Surrogate-model predictions

According to surrogate r2SCAN+rVV10, Pnma ZrGe(001) on Fm-3m K2PdCl6(111) (remark: this method failed a lab check: work of separation) has an interfacial work of separation of 1.52 J/m2.
According to surrogate r2SCAN+rVV10, ruthenium aluminide (110) on top of zirconia(−111) (baddeleyite structure) (remark: this method failed a lab check: a work of adhesion's change between two substrates) has an interfacial work of separation of 1.53 J/m2.
At the surrogate r2SCAN+rVV10 level, the titanium diantimonide (110) [I4/mcm]/beryllium oxide (11-20) [P63mc] interface (remark: this method failed a lab check: work of separation) shows an interfacial work of separation of 0.31 J/m2.
According to surrogate r2SCAN+rVV10, P63/mmc Mg(10-10) on Pm-3m CuAu3(110) has an interfacial work of separation of 2.78 J/m2.
At the surrogate r2SCAN+rVV10 level, the platinum(110) [Fm-3m]/potassium phosphide (0001) [P63/mmc] interface (remark: this method failed a lab check: work of separation) shows an interfacial work of separation of 1.63 J/m2.
According to surrogate r2SCAN+rVV10, Li(110) on Mo2N(101) (anti-anatase structure) (remark: this method has passed no lab check, and failed one on pairs that react) has an interfacial work of separation of 2.51 J/m2.
According to surrogate r2SCAN+rVV10, the Ta3B2(100) [P4/mbm]/platinum digermanide (110) [Pnnm] interface has an interfacial work of separation of 3.42 J/m2.
At the surrogate r2SCAN+rVV10 level, the niobium nitride (10-10) [P-6m2]/yttrium diboride (11-20) [P6/mmm] interface shows an interfacial work of separation of 2.22 J/m2.
According to surrogate r2SCAN+rVV10, the molybdenum dioxide (010) [P21/c]/titanium dioxide (101) [P42/mnm] interface (remark: this method failed a lab check: work of separation) has an interfacial work of separation of 0.81 J/m2.
At the surrogate r2SCAN+rVV10 level, Pm-3m YPt3(111) on F-43m AlAs(110) (remark: this method failed a lab check: work of separation) shows an interfacial work of separation of 2.05 J/m2.
According to surrogate r2SCAN+rVV10, P63/mmc InGaO3(10-12) on F-43m InSb(100) has an interfacial work of separation of 1.01 J/m2.
At the surrogate r2SCAN+rVV10 level, the niobium disilicide (10-11) [P6222]/Ti2AlN(0001) [P63/mmc] interface shows an interfacial work of separation of 4.57 J/m2.